Estimates for ideal, clean interfaces

Crystal  Theory  Remark  Work of separation W_sep [J m-2]
MoO2(10-1) (P2_1/c) deposited on Ti5Al2C3(0001) (R-3m)  estimated r2SCAN+rVV10  -  4.2
Cr3C2(001) (Pnma) deposited on NaInS2(10-14) (R-3m)  estimated r2SCAN+rVV10  this method failed a lab check: work of separation  2.16
LuMg(100) (Pm-3m) deposited on V2C(110) (Pbcn)  estimated r2SCAN+rVV10  -  3.76
LuRh2(100) (Fd-3m) deposited on Mo(110) (Im-3m)  estimated r2SCAN+rVV10  -  4.37
BaPd(111) (Cmcm) deposited on TbMg(100) (Pm-3m)  estimated r2SCAN+rVV10  -  1.69
Cu(001) on IrSi(011) (MnP structure)  estimated r2SCAN+rVV10  this method has passed no lab check, and failed one on pairs that react  3.09
Ti2O(10-10) (P-3m1) deposited on Al4C3(0001) (R-3m)  estimated r2SCAN+rVV10  this method failed a lab check: work of separation  2.5
Re(0001) (P6_3/mmc) deposited on TiSi2(001) (Cmcm)  estimated r2SCAN+rVV10  -  4.28